Estimates, from a fitted model

For each compound: ML-estimated band gap [eV]; ML-estimated rigidity [GPa]
calcium magnesium zirconium oxide (Ca₀.₉Mg₀.₁ZrO₃) | 5.58 93
indium gallium selenide (In₁.₁₅Ga₀.₈₅Se₃) | 2.11 17.2
zinc magnesium aluminum oxide (Zn₀.₄Mg₀.₆Al₂O₄) | 7.08 112
Hg0.98Cd0.02S | 1.61 13.8
CaMg₁.₈Sr₀.₂AlN₃ | 3.52 75
Sn₀.₉₇Ni₀.₀₃B₂O₃F₂ | 4.96 48.9
rubidium erbium dysprosium sulfide (RbEr₀.₁₅Dy₀.₈₅S₂) | 3.72 29.0
K₆Te₄Zn | 2.72 8.0